Formula & Symmetry & Method & Result \\
\hline
ordered Mg0.5Cd0.5Te0.5Se0.5 & R3m, rhombohedral & ML-r2SCAN+rVV10 and r2SCAN & polaronic hole mass 0.83 m₀ \\
CsNaCeCl6 & P-31c, trigonal & ML-r2SCAN+rVV10 & hole effective mass m_h* in the (001) plane 20.6 m₀ \\